Rough figures, taken from calculations and perturbed at random

When C on O's site next to C on O's site in monoclinic HfO2 (P21/c) is calculated with approximate HSE06 (remark: a level of C_O–C_O may be missing), the ε(+2/+1) − Ev is 3.49 eV.